# Machine-learning estimates (not first-principles results)

According to ML-r2SCAN+rVV10, the Cd (0001)/ZrO2-ended BaZrO$_{3}$ (001) interface (remark: this method failed a lab check) has a W$_{sep}$ of 0.65 J m⁻².